- Ra₂PrInSe₅ (space group Cmc2₁, no. 36): ML-HSE (remark: 4f levels left out) predicted energy band gap 1.90 eV
- Si₁₅CS₃₂ (space group I4̄, no. 82): ML-GW (G0W0@r2SCAN) predicted energy band gap 4.33 eV